Machine-learning estimates, not calculations

{"formula": "La2O3", "sg": "P-3m1", "case": "Bi migration by the interstitial mechanism, hexagonal, charge +1", "xc": "ML-DFT-r2SCAN", "migration barrier [eV]": 0.79}